Calculated results with some random noise added

When the Cu(i)–Sr(Hf) center in monoclinic HfO2 [P21/c] is calculated with approximate HSE06, the binding energy Eb (energy released on pairing) for (Sr(Hf)-Cu(i))⁻ from Sr(Hf)²⁻ + Cu(i)⁺ is 0.99 eV.
When the Ta(Hf)–La(Zr) center in monoclinic ordered Hf0.5Zr0.5O2 [Pc] (ordered alloy) is calculated with approximate HSE06, the binding energy Eb (energy released on pairing) for (La(Zr)-Ta(Hf))⁰ from La(Zr)⁻ + Ta(Hf)⁺ is 0.11 eV.
When Ca on Al's site next to S on N's site in wurtzite AlN [P63mc] is calculated with approximate HSE06, the binding energy Eb (energy released on pairing) for (Ca(Al)-S(N))⁰ from Ca(Al)⁻ + S(N)⁺ is 0.49 eV.
When the F(i)–Be(Ga) center in wurtzite GaN is calculated with approximate HSE06 (remark: Be_Ga–F_i can rearrange into a lower defect; F_i can rearrange into a lower defect), the binding energy Eb (energy released on pairing) for (Be(Ga)-F(i))⁰ from Be(Ga)⁻ + F(i)⁺ is 1.53 eV.
When the Mg(Ga)–Ge(Ga) center in beta-Ga2O3 is calculated with approximate HSE06, the binding energy Eb (energy released on pairing) for neutral pair from neutral constituents is 4.22 eV.
When the V(O)–Hf(Si) center in alpha-quartz SiO2 [P3221] is calculated with approximate HSE06, the binding energy Eb (energy released on pairing) for (Hf(Si)-V(O))⁻ from Hf(Si)⁰ + V(O)⁻ is 0.85 eV.